Estimated by a model fitted to DFT

With estimated HSE06, we obtain for niobium at a silicon site paired with a potassium atom at an interstitial site in alpha-quartz SiO2 (P3221) (remark: shallow levels aren't counted) a E(+2/+1) − E_VBM of 3.5 eV.